Machine-learning estimates, not calculations

compound	space group	case	method	binding energy (positive if they attract) (v_Hf(0) + O_i(+2) → v_Hf–O_i(+2)) [eV]
HfO2	Pca21	vacancy of Hf next to interstitial O	ML-hybrid DFT (HSE06)	2.52